Surrogate-model predictions

formula	theory	remark	work of separation [J/m²]
Fm-3m LuS(100) on I4/mmm MoSi2(001)	ML-r2SCAN+rVV10	-	2
Pnma IrSi(010) on R-3m Ca2Pt3O8(0001)	ML-r2SCAN+rVV10	this method failed a lab check: work of separation	0.69
Cr (100) grown on Co₂Al₉ (001)	ML-r2SCAN+rVV10	-	3.2
Nb₅Te₄ (110) grown on SrMg₂Bi₂ (10-11)	ML-r2SCAN+rVV10	this method failed a lab check: work of separation	0.4